Surrogate-model predictions

ML-predicted r2SCAN+rVV10 predicts that Pm-3m TiIr3(100) on F-43m ScPtSb(100) (remark: this method failed a lab check: work of separation) has a work of separation of 3.3 J/m².

ML-predicted r2SCAN+rVV10 predicts that the cubic ScPd3 (111)/cubic BaMoO3 (111) interface has a work of separation of 3.2 J/m².

ML-predicted r2SCAN+rVV10 predicts that the tetragonal TaO2 (100)/hexagonal Sm (0001) interface has a work of separation of 2.3 J/m².

ML-predicted r2SCAN+rVV10 predicts that the cubic V3Sn (110)/cubic GaAs (110) interface (remark: this method failed a lab check: work of separation) has a work of separation of 3.5 J/m².

ML-predicted r2SCAN+rVV10 predicts that the cubic Cr3Si (100)/cubic RbCl (110) interface (remark: this method failed a lab check: work of separation) has a work of separation of 0.8 J/m².

ML-predicted r2SCAN+rVV10 predicts that the cubic CuCl (110)/cubic K2PtCl6 (110) interface has a work of separation of 0.2 J/m².

ML-predicted r2SCAN+rVV10 predicts that the hexagonal Zr (10-11)/hexagonal Ho (0001) interface has a work of separation of 2.8 J/m².

ML-predicted r2SCAN+rVV10 predicts that the W2B (101) (CuAl2 type)–Au (111) interface (remark: this method has passed no lab check, and failed one on pairs that react) has a work of separation of 3.3 J/m².

ML-predicted r2SCAN+rVV10 gives the hexagonal Al5C3N (0001)/tetragonal CuBS2 (110) interface a work of separation of 0.5 J/m².

ML-predicted r2SCAN+rVV10 predicts that P-3m1 Pr2O2Se(0001) on Pnma GdGaO3(110) has a work of separation of 1.5 J/m².

ML-predicted r2SCAN+rVV10 gives the cubic YSe (100)/trigonal HfTe2 (0001) interface a work of separation of 0.8 J/m².

ML-predicted r2SCAN+rVV10 predicts that Fm-3m SrSe(100) on R-3c Ga2O3(10-11) has a work of separation of 1.4 J/m².